Li3MgPd2 in Pmm2, no. 25, (001) slab | ML-RPBE | DFT (RPBE) adsorption energy for H*: -0.33 eV
CoNiCu in P4/nmm, (001) surface | an ML model of the study of adsorption in HSE06+D4 (starting from r²SCAN's structures) | H adsorption energy (HSE06+D4): -0.32 eV
ZnZr4S8 in R-3m, no. 166, (10-14) slab | ML-BEEF-vdW, on RPBE's structures | ΔE_ads of H* (DFT, BEEF-vdW): 0.24 eV
TiTaC2 in R-3m, no. 166, (10-14) slab | an ML model of the study of adsorption in HSE06 (starting from r²SCAN's structures) | hybrid-DFT (HSE06) adsorption energy for *S: -0.71 eV
NbNiSi in P-62m, no. 189, (21-31) slab | an ML model of the study of adsorption in HSE06+D4 (starting from r²SCAN's structures) | ΔE_ads(H2O) at the HSE06-D4 level: -1.11 eV
CrNbO4 in Pnna, no. 52, (101) slab | ML-BEEF-vdW, on RPBE's structures | ΔE_ads of S* (DFT, BEEF-vdW): 0.08 eV
ZrAlV10H2C8 in I-4m2, no. 119, (100) slab | ML-RPBE | DFT (RPBE) adsorption energy for N*: -1.78 eV
InAu in Pm-3m, (110) surface | an ML model of the study of adsorption in HSE06+D4 (starting from r²SCAN's structures) | ΔE_ads(CO) at the HSE06-D4 level: -0.24 eV
Zr2Pt9Ga in P4/mmm, no. 123, (201) slab | ML-RPBE | DFT (RPBE) adsorption energy for S*: -1.66 eV
Hf3NiSn3 in C2/m, no. 12, (20-1) slab | ML-RPBE | DFT (RPBE) adsorption energy for O*: -2.10 eV
NiPd2CuAu4 in I-42m, no. 121, (100) slab | ML-RPBE | DFT (RPBE) adsorption energy for H*: -0.09 eV
Y3Mg6ZrSc2FeCo in P4/mmm, no. 123, (105) slab | ML-RPBE | ΔE_CH3* (RPBE): 0.12 eV
Ag2NiF4 in P21/c, no. 14, (001) slab | an ML model of the study of adsorption in HSE06 (starting from r²SCAN's structures) | H2O adsorption energy (HSE06): -0.57 eV
ZnGaAsTe in R3m, no. 160, (11-20) slab | an ML model of the study of adsorption in HSE06+D4 (starting from r²SCAN+rVV10's structures) | H adsorption energy (HSE06+D4): 0.58 eV
CaPd2Sn in Pmmn, no. 59, (001) slab | ML-DFT (r2SCAN) | adsorption energy E_ads of O at the r2SCAN level: -0.73 eV
Pd5ScSe in P4/mmm, no. 123, (001) slab | an ML model of the study of adsorption in HSE06 (starting from r²SCAN's structures) | hybrid-DFT (HSE06) adsorption energy for *H: -0.69 eV
Zn5FeCu3SbO12 in R-3, no. 148, (21-34) slab | ML-RPBE | DFT (RPBE) adsorption energy for O*: 2.54 eV
Ba3Lu3O8 in C2/m, no. 12, (40-3) slab | ML-DFT (r2SCAN) | adsorption energy E_ads of C at the r2SCAN level: 2.59 eV
ordered Sn0.9375Si0.0625S2 in R-3m, no. 166, (10-17) slab | an ML model of the study of adsorption in HSE06 (starting from r²SCAN's structures) | hybrid-DFT (HSE06) adsorption energy for *O: 1.53 eV
Hf3Ti9In3Fe2Sb in C2/m, no. 12, (010) slab | ML-RPBE | ΔE_CO* (RPBE): -2.57 eV
Mg3Tl8ZnSi4P16 in P1, (1-10) surface | an ML model of the study of adsorption in HSE06+D4 (starting from r²SCAN's structures) | H adsorption energy (HSE06+D4): -0.48 eV
ordered AsSbTe1.5Se1.5 in R3m, no. 160, (11-23) slab | an ML model of the study of adsorption in HSE06 (starting from r²SCAN's structures) | hybrid-DFT (HSE06) adsorption energy for *O: 1.52 eV
GdScSb in P4/nmm, no. 129, (101) slab | ML-RPBE | ΔE_CO* (RPBE): -2.24 eV
Ti5Cu3 in P4/mmm, no. 123, (101) slab | ML-DFT (r2SCAN) | ΔE_ads(NH3) at the r²SCAN level: -1.26 eV
Sc5MnSi12 in Cmmm, no. 65, (100) slab | ML-RPBE | DFT (RPBE) adsorption energy for H*: -0.35 eV
ZrPdAu in Pnma, no. 62, (001) slab | an ML model of the study of adsorption in HSE06 (starting from r²SCAN's structures) | OH adsorption energy (HSE06): -1.15 eV
LiTi2Pt3 in P-3m1, (10-11) surface | ML-DFT (r2SCAN) | ΔE_ads(H2O) at the r²SCAN level: -0.89 eV
HfZr3N in Pmn21, no. 31, (100) slab | ML-RPBE | DFT (RPBE) adsorption energy for H*: -1.10 eV
DyCoB in P4/nmm, no. 129, (110) slab | ML-RPBE | ΔE_OH* (RPBE): -2.02 eV
Hf9Mn2Si6Ge in P4/mmm, no. 123, (001) slab | an ML model of the study of adsorption in HSE06 (starting from r²SCAN's structures) | CO adsorption energy (HSE06): -2.29 eV
Sr2Bi2Te5 in P21/m, no. 11, (100) slab | an ML model of the study of adsorption in HSE06 (starting from r²SCAN's structures) | hybrid-DFT (HSE06) adsorption energy for *H: 1.04 eV
Li2AlGe2 in P-3m1, (0001) surface | an ML model of the study of adsorption in HSE06 (starting from r²SCAN's structures) | CO adsorption energy (HSE06): -0.32 eV